# Predictions of a model fitted to DFT for possibly hypothetical materials (not first-principles results)

ML-DFT (r2SCAN) run on GaVO4 [P2/c, No. 13], one gallium and one vanadium atom with their lattice sites swapped, charge: 0 finished: energy required to interchange two atoms on nearby lattice sites = 0.8 eV
ML-DFT (r2SCAN) run on WRuAl [Cmcm, No. 63], (W_Al + Al_W) defect complex, charge: 0 finished: energy required to interchange two atoms on nearby lattice sites = 1.2 eV
ML-DFT (r2SCAN) run on Ti3VC4 [Pm-3m], Ti and V on each other's sites, charge: 0 finished: energy required to interchange two atoms on nearby lattice sites = 0.0 eV
ML-DFT (r2SCAN) run on Ca3Al4O9 [P-1, No. 2], (Al_Ca + Ca_Al) defect complex, charge: 0 finished: energy required to interchange two atoms on nearby lattice sites = 2.5 eV
ML-DFT (r2SCAN) run on RbSr4(BO3)3 [Ama2, No. 40], (B_Rb + Rb_B) defect complex, charge: 0 finished: energy required to interchange two atoms on nearby lattice sites = 5.6 eV
ML-r2SCAN+rVV10 run on CdScAsS [R3m], Sc and Cd on each other's sites, charge: 0 finished: energy required to interchange two atoms on nearby lattice sites = 1.5 eV
ML-r2SCAN+rVV10 run on Mg7SnTe8 [F-43m], Sn and Mg on each other's sites, charge: 0 finished: energy required to interchange two atoms on nearby lattice sites = 0.4 eV
ML-DFT (r2SCAN) run on Sr3LaIr8 [R3m, No. 160], (La_Ir + Ir_La) defect complex, charge: 0 finished: energy required to interchange two atoms on nearby lattice sites = 2.8 eV
ML-DFT (r2SCAN) run on Cu3(PO4)2 [P-1, No. 2], (P_Cu + Cu_P) defect complex, charge: 0 finished: energy required to interchange two atoms on nearby lattice sites = 4.8 eV
ML-DFT (r2SCAN) run on VFe [R-3, No. 148], one vanadium and one iron atom with their lattice sites swapped, charge: 0 finished: energy required to interchange two atoms on nearby lattice sites = 0.2 eV
ML-DFT (r2SCAN) run on Mg4O3S [P-43m, No. 215], (S_O + O_S) defect complex, charge: 0 finished: energy required to interchange two atoms on nearby lattice sites = 1.5 eV
ML-r2SCAN+rVV10 run on MgCaSe2 [C2/c, No. 15], (Mg_Ca + Ca_Mg) defect complex, charge: 0 finished: energy required to interchange two atoms on nearby lattice sites = 0.2 eV
ML-r2SCAN+rVV10 run on CaIn4As4Se [R3m, No. 160], (Ca_In + In_Ca) defect complex, charge: 0 finished: energy required to interchange two atoms on nearby lattice sites = 1.6 eV
ML-DFT (r2SCAN) run on SrMg12AlCr2Fe [Pm, No. 6], (Al_Fe + Fe_Al) defect complex, charge: 0 finished: energy required to interchange two atoms on nearby lattice sites = -0.1 eV
ML-DFT (r2SCAN) run on TiSbTe [P4/nmm, No. 129], (Te_Ti + Ti_Te) defect complex, charge: 0 finished: energy required to interchange two atoms on nearby lattice sites = 4.1 eV
ML-DFT (r2SCAN) run on Fe2MnAl [Fm-3m], Al and Mn on each other's sites, charge: 0 finished: energy required to interchange two atoms on nearby lattice sites = 0.1 eV
ML-DFT (r2SCAN) run on Pd5CoP [P4/mmm, No. 123], (Co_Pd + Pd_Co) defect complex, charge: 0 finished: energy required to interchange two atoms on nearby lattice sites = 0.5 eV
ML-DFT (r2SCAN) run on WReIrB6 [Ama2, No. 40], (Re_W + W_Re) defect complex, charge: 0 finished: energy required to interchange two atoms on nearby lattice sites = -0.1 eV
ML-DFT (r2SCAN) run on ZnY2Cu2O6 [I4/mmm, No. 139], (Zn_Y + Y_Zn) defect complex, charge: 0 finished: energy required to interchange two atoms on nearby lattice sites = 1.8 eV
ML-r2SCAN+rVV10 run on InSb [F-43m, No. 216], (In_Sb + Sb_In) defect complex, charge: 0 finished: energy required to interchange two atoms on nearby lattice sites = 1.8 eV
ML-DFT (r2SCAN) run on ZnSi2C2 [R3m, No. 160], (Zn_C + C_Zn) defect complex, charge: 0 finished: energy required to interchange two atoms on nearby lattice sites = 4.6 eV
ML-DFT (r2SCAN) run on Cu5Sn2S7 [C2, No. 5], (Cu_Sn + Sn_Cu) defect complex, charge: 0 finished: energy required to interchange two atoms on nearby lattice sites = 1.1 eV
ML-r2SCAN+U run on MgSb2S6 [P42/mnm], Mg and Sb on each other's sites, charge: 0 finished: energy required to interchange two atoms on nearby lattice sites = 0.6 eV
ML-DFT (r2SCAN) run on LaGaN [P4/nmm, No. 129], (La_Ga + Ga_La) defect complex, charge: 0 finished: energy required to interchange two atoms on nearby lattice sites = 4.2 eV
ML-DFT (r2SCAN) run on MgLa5S6 [C2/m, No. 12], (Mg_La + La_Mg) defect complex, charge: 0 finished: energy required to interchange two atoms on nearby lattice sites = 0.7 eV
ML-DFT (r2SCAN) run on GdNi4P2 [P4_2/mnm, No. 136], (P_Ni + Ni_P) defect complex, charge: 0 finished: energy required to interchange two atoms on nearby lattice sites = 2.7 eV
ML-DFT (r2SCAN) run on Dy6Zn8WO20 [Imm2, No. 44], (Dy_Zn + Zn_Dy) defect complex, charge: 0 finished: energy required to interchange two atoms on nearby lattice sites = 0.9 eV
ML-DFT (r2SCAN) run on Ru20Al3B6 [Fm-3m], Al and Ru on each other's sites, charge: 0 finished: energy required to interchange two atoms on nearby lattice sites = 0.3 eV
ML-DFT (r2SCAN) run on Rh3NiC [Pm-3m], Rh and Ni on each other's sites, charge: 0 finished: energy required to interchange two atoms on nearby lattice sites = 0.4 eV
ML-r2SCAN+rVV10 run on GeK2Te4 [R3m, No. 160], (Ge_K + K_Ge) defect complex, charge: 0 finished: energy required to interchange two atoms on nearby lattice sites = 1.3 eV
ML-DFT (r2SCAN) run on BaRuRhAu3 [P2_13, No. 198], (Rh_Ru + Ru_Rh) defect complex, charge: 0 finished: energy required to interchange two atoms on nearby lattice sites = -0.1 eV
ML-DFT (r2SCAN) run on Ag6ZnSi [P-6m2, No. 187], (Ag_Zn + Zn_Ag) defect complex, charge: 0 finished: energy required to interchange two atoms on nearby lattice sites = -0.2 eV